Estimates for ideal, clean interfaces

Formula; Method; Remark; Work of separation [J/m²]
MgGeP2(110) on top of Li2Te(111); surrogate r2SCAN+rVV10; -; 0.45
Al(111) on top of HfSe3(001); surrogate r2SCAN+rVV10; this method failed a lab check: work of separation; 0.73
I-42m Cu2ZnSiTe4(110) on Fd-3m ZnGa2O4(110); surrogate r2SCAN+rVV10; -; 0.92
Pd(111) on top of Mn2Au(001); surrogate r2SCAN+rVV10; -; 3.8
Nb3B2(111) on top of Nb3Si2(100); surrogate r2SCAN+rVV10; -; 4.49
Fm-3m Pb(100) on Pm-3m ScRh3(100); surrogate r2SCAN+rVV10; -; 2.77
Ti(10-11) on top of BAs(111)A; surrogate r2SCAN+rVV10; this method failed a lab check: work of separation; 4.05
ScB12(111) on top of Cu3Al(100); surrogate r2SCAN+rVV10; -; 4.08
VTc(100) on top of V3Sb(100); surrogate r2SCAN+rVV10; -; 5.1
BaMg2As2(0001) on top of AlP(100); surrogate r2SCAN+rVV10; -; 1.36
BaI2(101) on top of Te2O5(001); surrogate r2SCAN+rVV10; -; 0.59
CoPt(001) on top of Re(10-10); surrogate r2SCAN+rVV10; -; 5.13